Surrogate-model predictions

crystalline InGaZnO4, with Ga and Zn ordered in rows, interstitial F atom as a nearest neighbour of one K atom in place of a host Zn atom / ML-predicted HSE06 / binding energy (Fermi level at mid-gap): 0.36 eV
cubic GaP, In at a site normally held by Ga and Cl at an interstitial site side by side / ML-HSE06 / binding energy for all-neutral constituents: 0.13 eV
wurtzite GaN (space group P63mc), Y on Ga's site next to interstitial vanadium (V, which isn't a vacancy) / ML-estimated hybrid DFT (HSE06) (remark: shallow levels aren't counted) / (+/0) CTL below the CBM: 0.34 eV
rutile SnO2, single K atom replacing Sn as a nearest neighbour of Ta on the Sn sublattice / ML-predicted HSE06 / energy gain upon K_Sn(-1) + Ta_Sn(+1) → K_Sn–Ta_Sn(0): 1.06 eV
fluorite CaF2, carbon replacing a fluorine atom next to substitutional selenium on the fluorine sublattice / surrogate HSE06 (remark: shallow levels aren't counted) / ε(+1/0) − E_V: 4.86 eV
cubic BN, interstitial Mn atom and one Na atom in place of a host B atom side by side / surrogate HSE06 / charge-conserving binding energy for Na_B(-2) + Mn_i(0) → Na_B–Mn_i(-2): 1.13 eV
MgO (space group Fm-3m), 1NN complex of Cl at a site normally held by O with Al occupying one Mg site / ML-HSE06 / energy released by the reaction Al_Mg(+1) + Cl_O(+1) + 2 e⁻ → Al_Mg–Cl_O(0): 0.34 eV
baddeleyite (ZrO2), extra Be atom between lattice sites as a nearest neighbour of Ca occupying one Zr site / surrogate HSE06 / pair binding energy for a Fermi level at the host's own trapped hole's level: 0.41 eV